compound  symmetry  system  method  remark  result
BiSb2La4  Cmc21  (100) surface  ML-r2SCAN+rVV10  -  surface energy 0.94 J/m^2
LiZr2Ta6Ag3S16  P2/m  -  ML-r2SCAN+rVV10  -  formation energy -1.22 eV per atom
orthorhombic SrGa2Te4(010)/cubic SrTiO3(100) heterojunction  -  -  ML-r2SCAN+rVV10 with HSE06 band edges  -  VBM of the film relative to the substrate 2.48 eV
VOSe  P1  (011) surface  ML-r2SCAN+rVV10  -  work function 5.64 eV
YScO3/BiScO3 heterostructure (substrate: LaGa0.25Sc0.75O3(001))  -  -  an ML model of a dielectric-dependent hybrid with spin–orbit coupling  this method failed a lab check  CBM of the second layer relative to the first layer -2.12 eV
β-In0.5Al1.5O3/β-Ga0.75Al1.25O3 heterostructure (substrate: β-In0.5Ga1.5O3(−201))  -  -  an ML model of a dielectric-dependent hybrid with spin–orbit coupling  this method failed a lab check  VBM of the first layer relative to the second layer 0.05 eV
CdMnO3  Pnma  -  ML-r2SCAN+U and PBEsol+U  -  electronic part of the relative permittivity (ε_el) 10.0
AuGaZn  P4/nmm, no. 129  -  ML-r2SCAN+rVV10  -  estimated band-gap energy 0.00 eV
Ba6Te5  C2/m, no. 12  -  ML-r2SCAN+rVV10  -  shear modulus G 14.4 GPa
(10-14)-oriented C2Sc2Zr surface  R-3m, no. 166  -  ML-r2SCAN  -  surface energy 1.47 J/m^2
DyIrSn  Pnma  -  ML-r2SCAN  -  electrical resistivity at 300 K 50 uOhm cm
amorphous (SiO2)0.571(Y2O3)0.279(Ta2O5)0.15  -  -  an ML model of a learned potential  -  density (d) 4.72 g/cm3